# Approximate values from a learned model for materials that may not exist (not calculations)

1. iridium (#225), dilute-limit Sn incorporation: ML-r2SCAN dissolution energy from the elemental solute 0.6 eV
2. Zn (P63/mmc), dilute Hf solute: ML-r2SCAN dissolution energy from the elemental solute -0.1 eV